{"formula": "Hf2TiNb3Si4", "sg": "C222_1", "xc": "ML-r2SCAN", "bulk elastic modulus [GPa]": 175}
{"formula": "WNb2Al2", "sg": "P4/mbm", "xc": "ML-r2SCAN", "bulk elastic modulus [GPa]": 188}
{"formula": "Ta5Tl2Te2", "sg": "I4/mmm", "xc": "ML-PBEsol", "bulk elastic modulus [GPa]": 61}
{"formula": "PrRh3Ga", "sg": "P4mm", "xc": "ML-r2SCAN", "bulk elastic modulus [GPa]": 151}
{"formula": "Ag8Ru8O27", "sg": "R3m", "xc": "ML-r2SCAN", "bulk elastic modulus [GPa]": 168}
{"formula": "SrCaTiNpO6", "sg": "P4/mmm", "xc": "ML-r2SCAN", "bulk elastic modulus [GPa]": 159}
{"formula": "HfGe2Pd3", "sg": "I4/mmm", "xc": "ML-r2SCAN", "bulk elastic modulus [GPa]": 156}
{"formula": "Cs3AlS3", "sg": "P2_1/c", "xc": "ML-r2SCAN+rVV10", "bulk elastic modulus [GPa]": 19.1}
{"formula": "Sr7NbSi2N9", "sg": "P2_1/m", "xc": "ML-r2SCAN", "bulk elastic modulus [GPa]": 90}
{"formula": "V2CrIr3Ga2", "sg": "Pn-3m", "xc": "ML-r2SCAN", "bulk elastic modulus [GPa]": 236}
{"formula": "La2Ir4AlSi3", "sg": "P-4m2", "xc": "ML-r2SCAN", "bulk elastic modulus [GPa]": 171}
{"formula": "PaO(BO3)", "sg": "Amm2", "xc": "ML-r2SCAN+rVV10", "bulk elastic modulus [GPa]": 144}
{"formula": "NbPO5", "sg": "Pmn21", "xc": "ML-r2SCAN", "bulk elastic modulus [GPa]": 98}
{"formula": "Li4Au5CuCd4Ga10S24", "sg": "P-4", "xc": "ML-r2SCAN+rVV10", "bulk elastic modulus [GPa]": 67}
{"formula": "CuFeSc2O6", "sg": "P-1", "xc": "ML-r2SCAN+U", "bulk elastic modulus [GPa]": 177}
{"formula": "Mg18InZr20S40", "sg": "P1", "xc": "ML-r2SCAN", "bulk elastic modulus [GPa]": 92}